Machine-learning estimates, not calculations

{"formula": "wurtzite aluminum nitride", "case": "Li–Fe complex (Li_Al–Fe_Al)", "xc": "ML-DFT-HSE06", "E_bind ((Fe_Al-Li_Al) (q = -2) from Fe_Al (q = 0) + Li_Al (q = -2), positive = bound) [eV]": 0.23}
{"formula": "monoclinic hafnia", "sg": "P21/c", "case": "vanadium at an interstitial site complexed with Fe at an interstitial site", "xc": "surrogate DFT-HSE06", "E_bind ((Fe_i-vanadium_i) (q = 0) from Fe_i (q = 0) + vanadium_i (q = 0), positive = bound) [eV]": 0.57}
{"formula": "θ-Al2O3", "sg": "C2/m", "case": "Zr on Al's site next to interstitial vanadium (V, which isn't a vacancy)", "xc": "ML-predicted DFT-HSE06", "remark": "shallow levels aren't counted", "(2+/1+) level relative to the valence band maximum [eV]": 4.04}
{"formula": "α-SnO", "sg": "P4/nmm", "case": "Re on Sn's site next to interstitial Be", "xc": "surrogate DFT-HSE06", "E_bind (n-type limit, E_F = E_c, positive = bound) [eV]": 0.04}
{"formula": "wurtzite zinc oxide", "sg": "P63mc", "case": "Ti–O complex (Ti_Zn–O_Zn)", "xc": "ML-estimated DFT-HSE06", "E_bind (p-type limit, E_F = E_v, positive = bound) [eV]": -1.11}
{"formula": "ordered zinc-blende SiGe", "case": "Cr_i migration, 2+ charge state", "xc": "estimated DFT-r2SCAN", "migration barrier [eV]": 0.76}
{"formula": "4H-silicon carbide", "case": "Te–P complex (Te_C–P_Si)", "xc": "ML-DFT-HSE06", "remark": "shallow levels aren't counted", "(0/1−) level relative to the valence band maximum [eV]": 3.12}
{"formula": "zinc-blende cadmium telluride", "case": "Ru_i migration, neutral charge state", "xc": "surrogate DFT-r2SCAN", "migration barrier [eV]": 0.75}